Neural-network predictions for materials that may not exist.

[ML-r²SCAN+rVV10] triclinic Ti11Se18 in P1, no. 1: bulk modulus = 54 GPa